Surrogate-model predictions

## monoclinic lutetium tantalate (010)/chalcopyrite CaGeN2(110) junction
ML-estimated r2SCAN+rVV10 results
work of separation: 1.49 J m-2

## tetragonal BaCu2O2(001)/orthorhombic calcium stannate (010) junction
ML-estimated r2SCAN+rVV10 results
work of separation: 2.57 J m-2

## hexagonal niobium diboride (10-11)/hexagonal close-packed lutetium(10-10) junction
ML-estimated r2SCAN+rVV10 results
work of separation: 3.42 J m-2

## trigonal discandium carbide (10-10)/tetragonal Ti3Ge(101) junction
ML-estimated r2SCAN+rVV10 results
work of separation: 2.95 J m-2

## sodium(110)/Ta-ended ditantalum nitride (0001) interface
ML-estimated r2SCAN+rVV10 results
remark: this method has passed no lab check, and failed one on pairs that react
work of separation: 1.61 J m-2

## cubic FeNi3(111)/hexagonal LaCu2(0001) junction
ML-estimated r2SCAN+rVV10 results
work of separation: 3.46 J m-2

## Fm-3m Pd(111) on R-3m RbLaO2(0001)
ML-estimated r2SCAN+rVV10 results
remark: this method failed a lab check: work of separation
work of separation: 0.58 J m-2

## Chevrel-phase Mo3Te4(10-11)/cubic niobium carbide (100) junction
ML-estimated r2SCAN+rVV10 results
work of separation: 0.86 J m-2

## P4/mmm TlAlF4(001) on Fm-3m LaN(100)
ML-estimated r2SCAN+rVV10 results
work of separation: 0.55 J m-2

## P6/mmm YCu5(0001) on P6222 NbGe2(0001)
ML-estimated r2SCAN+rVV10 results
work of separation: 3.52 J m-2

## aluminum(001)/BaO-ended barium stannate (001) interface
ML-estimated r2SCAN+rVV10 results
remark: this method failed a lab check: a work of adhesion's change between two substrates
work of separation: 1.08 J m-2

## cubic Pd16S7(110)/hexagonal chromium disilicide (10-10) junction
ML-estimated r2SCAN+rVV10 results
remark: this method failed a lab check: work of separation
work of separation: 3.82 J m-2

## Pm-3m Ni3Si(100) on Pbca HfO2(001)
ML-estimated r2SCAN+rVV10 results
remark: this method failed a lab check: work of separation
work of separation: 2.09 J m-2

## P4/mbm V3B2(100) on P-3m1 Ag2BaS2(10-11)
ML-estimated r2SCAN+rVV10 results
remark: this method failed a lab check: work of separation
work of separation: 2.27 J m-2

## hexagonal beryllium(10-11)/B32 LiGa(110) junction
ML-estimated r2SCAN+rVV10 results
work of separation: 1.82 J m-2

## hexagonal rhenium(10-10)/trigonal SrGeTeO6(11-20) junction
ML-estimated r2SCAN+rVV10 results
remark: this method failed a lab check: work of separation
work of separation: 3.06 J m-2

## A15 tungsten(111)/cubic Mo3Ga(111) junction
ML-estimated r2SCAN+rVV10 results
work of separation: 6.7 J m-2

## rhombohedral LiPb(11-20)/rhombohedral PdCoO2(01-12) junction
ML-estimated r2SCAN+rVV10 results
work of separation: 1.99 J m-2

## hexagonal technetium(10-11)/body-centered cubic tantalum(110) junction
ML-estimated r2SCAN+rVV10 results
work of separation: 5.79 J m-2

## Fm-3m ErSb(100) on Pnma MoGe2(100)
ML-estimated r2SCAN+rVV10 results
work of separation: 1.51 J m-2

## vanadium(110)/tantalum pentoxide (111) interface
ML-estimated r2SCAN+rVV10 results
remark: this method failed a lab check: a work of adhesion's change between two substrates
work of separation: 2.74 J m-2

## orthorhombic SrSn(001)/monoclinic tantalum diarsenide (20-1) junction
ML-estimated r2SCAN+rVV10 results
work of separation: 1.47 J m-2

## cubic Ir3Ge7(100)/hexagonal SrAgP(10-10) junction
ML-estimated r2SCAN+rVV10 results
remark: this method failed a lab check: work of separation
work of separation: 1.62 J m-2

## cubic LaCd(111)/cubic sodium sulfide (111) junction
ML-estimated r2SCAN+rVV10 results
remark: this method failed a lab check: work of separation
work of separation: 0.67 J m-2